Neural-network predictions for real and hypothetical materials (not first-principles results).

ML-HSE run on C18H13NO (C2/c) finished: estimated energy band gap = 3.38 eV
ML-r2SCAN+rVV10 run on Cu-Sc compound Cu3Sc (Pmmn), (100) slab finished: electron work function = 4.11 eV
ML-r²SCAN run on amorphous Co82Zr11B7 (remark: a learned potential made the glass) finished: density (d) = 8.37 g/cm3
ML-r2SCAN+D3 run on melt-quenched amorphous Ge26Sb14Se60 (at.%) (remark: a learned potential made the glass) finished: energy of formation = -0.18 eV/atom